A fitted model's guesses for possibly hypothetical materials (not simulated directly)

We ran ML-r²SCAN+rVV10 on CdLa2YSb4 (space group P2/m) and found that its ε″ (interband, 0.75 eV) is 19.5. When BaLa$_{2}$MoO$_{6}$ (space group P1) is calculated with ML-r²SCAN+U, the band gap pressure coefficient is -9 meV/GPa.